* lanthanum vanadium germanide La$_{2}$V$_{3}$Ge$_{4}$ [P2$_{1}$/c]: ML-r²SCAN estimated energy band gap 0.00 eV
* Zn$_{2}$OTe [P$\bar{4}$m2]: ML-r2SCAN+rVV10 estimated energy band gap 0.00 eV
* mercury iron telluride Hg$_{3}$Fe$_{2}$Te$_{6}$ [R3]: ML-r²SCAN estimated energy band gap 0.45 eV
* thorium manganese aluminum carbide ThMn$_{2}$AlC [Cmcm]: ML-r²SCAN estimated energy band gap 0.00 eV
* titanium vanadium indium oxide TiV$_{7}$In$_{4}$O$_{28}$ [P2$_{1}$]: ML-r²SCAN estimated energy band gap 0.54 eV
* La$_{3}$SnP$_{2}$Pd$_{2}$ [P3m1]: ML-r2SCAN+rVV10 estimated energy band gap 0.00 eV
* SnH$_{3}$GeVO$_{3}$ [P2$_{1}$/c]: ML-r2SCAN+rVV10 estimated energy band gap 0.72 eV
* iridium aluminum silicide Ir$_{19}$Al$_{16}$Si$_{26}$ [I4/mmm]: ML-r²SCAN estimated energy band gap 0.00 eV